A fitted model's guesses (not calculations):

ML-r2SCAN run on TlZnOF3 (Pmn2_1, No. 31) finished: G = 32.3 GPa
ML-r2SCAN run on TiSb4Zn5 (P4/mmm, No. 123) finished: G = 24.7 GPa